Estimates for ideal, clean interfaces

compound	method	remark	work of separation [J/m2]
YB12(100)/V(110) junction	surrogate r2SCAN+rVV10	-	5.05
Au(001)/Nb2O5(111) (B-type pentoxide structure) interface	surrogate r2SCAN+rVV10	this method failed a lab check: a work of adhesion's change between two substrates	0.57